rhombohedral Mg7Zr2Ga2 (space group R3, #146) by ML-r²SCAN -> bulk modulus B 57 GPa
tetragonal Ba3Ni4Hg2Se3S6 (space group P41212, #92) by ML-r²SCAN -> ion-clamped dielectric constant (r²SCAN) 8.1
Te-doped Rh at 400 K by ML-r²SCAN -> Gibbs energy of GB segregation -0.96 eV
β-Ga0.5Al1.5O3/β-AlGaO3 heterojunction on a (−201) β-Ga2O3 substrate by an ML model of a dielectric-dependent hybrid with spin–orbit coupling (remark: this method failed a lab check) -> band offset CBM(β-AlGaO3) − CBM(β-Al1.5Ga0.5O3) -0.38 eV
cubic La3Te4 (space group I-43d, #220) by ML-r2SCAN, quasi-harmonic to first order -> r2SCAN-calculated average linear thermal expansivity at T = 300 K 17.8 10⁻⁶/K
tetragonal KNbSi2O7 (space group P4bm, #100), 300 K by ML-r²SCAN -> isotopically pure lattice thermal conductivity 1.88 W/(m K)
largely disordered Ta3Ag/a-ZrO2, with 2 interfacial O atoms per nm² by ML-r²SCAN (remark: a learned potential made the glass; this method failed a lab check) -> gate electrode EWF 3.75 eV
triclinic (ClO2F)2·HF (space group P1, #1) by ML-r2SCAN+rVV10 -> modulus of elasticity in shear 5.3 GPa
cubic CsRb2CrH6 (space group Fm-3m, #225) by ML-r²SCAN -> estimated E_g 3.24 eV
tetragonal Mg4MnO5 (space group I4/m, #87) by ML-r²SCAN -> ε(0) 11.9
orthorhombic Co2YO4 (space group Imma, #74) by ML-r2SCAN+U -> effective mass of electrons 1.66 m₀
amorphous Sr50Si30La12Y8 oxide by an ML model of a learned potential -> mass density ρ_m 4.27 g/cm3